compound  space group  system  theory  remark  result
NdCa2SbO6  P21/c  -  ML-GW (G0W0@r2SCAN)  4f levels left out  predicted band gap 6.30 eV
monolayer antimonene/Ta(111) interface  -  -  ML-r2SCAN+rVV10 with HSE06 band edges  this method failed a lab check  n-SBH 1.21 eV
Ti2HfO6  Pca21  -  ML-DFT (r2SCAN)  -  predicted band gap 3.29 eV
monolayer WSSe (Se side down)/V(100) interface  -  -  ML-r2SCAN+rVV10  -  unrelaxed work of separation W_sep 1.71 J/m2
USc2K3S6  C2/m  (100)-oriented surface  ML-r2SCAN+D4  -  VBM depth below vacuum 1.90 eV
Eu4Hf3Cu2P5Ir2  P-6m2  -  ML-DFT (r2SCAN)  -  B0 105 GPa
CuPtCaGe2  I-4m2  neutral Va_{Ge}, under germanium-rich conditions  ML-DFT (r2SCAN)  -  energy of formation 1.57 eV
NaYHBAs2O9  P-1  -  ML-DFT (r2SCAN)  -  r2SCAN electronic dielectric constant 2.89
CaAg3Au  C2/m  -  ML-DFT (r2SCAN)  -  B0 76 GPa
BiIn7Mg4  C2/m  -  ML-DFT (r2SCAN)  -  predicted band gap 0.00 eV
Al2Ag2TeSe3  C2  Mg_{Al}, at the defect's most favorable μ limit  ML-r2SCAN+rVV10 with HSE06 band edges  further charges may be stable  defect formation enthalpy with the Fermi energy at midgap 0.55 eV
NaTaTeO6  P-31c  -  ML-DFT (r2SCAN)  -  formation energy per atom -2.03 eV/atom
a-Au0.39Fe0.31B0.3  -  -  ML-DFT (r2SCAN)  a learned potential made the glass  ΔEf 0.08 eV/atom
IrCrCaO6  P1  -  ML-DFT (r2SCAN)  -  hole effective mass mh* 5.6 m0
P-3m1 PtTe2(0001) on Fm-3m SrF2(111)  -  -  ML-r2SCAN+rVV10  this method failed a lab check  interface separation energy 0.27 J/m2
Rb2SbPtS4  Immm  -  ML-DFT (r2SCAN)  -  electronic dielectric constant 5.65
Si37C35  P3m1  neutral Va_{Si}, under silicon-rich conditions  ML-DFT (r2SCAN)  -  energy of formation 1.03 eV
Ca3Ge4  P63/m  Pd_{Ge}  ML-r2SCAN with HSE06 band edges  further charges may be stable  (0/−1) charge transition level above the VBM 0.42 eV
β-Ga2O3(010)/NbIr3 interface  -  -  ML-r2SCAN with HSE06 band edges  this method failed a lab check  n-SBH 0.62 eV
non-crystalline S0.77As0.23  -  -  ML-hybrid DFT (HSE06)  a learned potential made the glass  predicted energy gap excluding band tails 2.87 eV
Ag3Zn3Al2  C2/m  neutral Ag vacancy, Ag-rich  ML-DFT (r2SCAN)  -  energy of formation 0.26 eV
Cu7Ru8ReNbSc15  R3m  (0001)-oriented surface  ML-DFT-PBEsol  -  surface energy σ 1.69 J/m2
non-crystalline Sr0.45La0.34Ta0.15Si0.06Ox  -  -  an ML model of a learned potential  -  density ρ 5.44 g/cm^3
Sn2Pt2Sr  P4/nmm  -  ML-DFT (r2SCAN)  -  plasma frequency 4.71 eV
Mg2CdHgTe4  C2/m  Hg and Mg on each other's sites, charge: 0  ML-r2SCAN+rVV10  -  energy cost of swapping two nearby atoms -0.06 eV
CdK4SbAs  R3m  -  ML-DFT (r2SCAN)  without LO-TO splitting  maximum zone-center phonon frequency (no LO-TO splitting) 219 cm-1
Bi4Nb2U3As6O30  C2/c  -  ML-r2SCAN+U and HSE06  -  static εr 21.5
Sb in Ni at 500 K  -  -  ML-DFT (r2SCAN)  -  GB segregation free energy -0.75 eV
Nb2GaNi2Sn  Cmmm  -  ML-DFT (r2SCAN)  -  B0 172 GPa
non-crystalline Se0.41Ge0.33Te0.26  -  -  ML-DFT (r2SCAN)  a learned potential made the glass  static dielectric constant ε0 13.7
Bi2Au6Ba  Immm  -  ML-r2SCAN+rVV10  -  plasma frequency 3.96 eV
Tc2ScO6  P21/c  -  ML-DFT (r2SCAN)  -  formation energy per atom -2.28 eV/atom